Q: What does ML-r²SCAN+rVV10 give for AgNa2CsCl4 [Cmcm]?
A: The CB1–CB2 separation is 0.7 eV.

Task: estimate the ML-DFT (r2SCAN) result for CaH2S2O8 [P21/c].
Answer: CB1–CB2 separation 0.9 eV

Q: What does ML-r²SCAN+rVV10 give for tantalum oxide trifluoride [P-421m]?
A: The CB1–CB2 separation is 0.1 eV.

Q: What does ML-r²SCAN+rVV10 give for C16H12Br2CuN4 [P-1]?
A: The CB1–CB2 separation is 0.7 eV.

Q: What does ML-r²SCAN+rVV10 give for Sn2SeSO10 [R3c]?
A: The CB1–CB2 separation is 2.0 eV.

Task: estimate the ML-r²SCAN+rVV10 result for C19H13NSe [P-1].
Answer: CB1–CB2 separation 0.1 eV

Task: estimate the ML-DFT (r2SCAN) result for Sn3Ca4O10 [I4/mmm].
Answer: CB1–CB2 separation 1.2 eV

Q: What does ML-DFT (r2SCAN) give for GaTlLi2O4 [P1]?
A: The CB1–CB2 separation is 3.7 eV.